Surrogate-model predictions

| compound | functional | W$_{sep}$ [J/m2] |
|---|---|---|
| V$_3$B$_2$ (110)/YZn (110) junction | surrogate r²SCAN+rVV10 | 3.43 |